WB(110)–Ga(010) interface / ML-r2SCAN+rVV10 (remark: this method failed a lab check) / work of separation: 2.43 J/m²
C54-structured TiSi2(001)–In(101) interface / ML-r2SCAN+rVV10 (remark: this method failed a lab check) / work of separation: 1.61 J/m²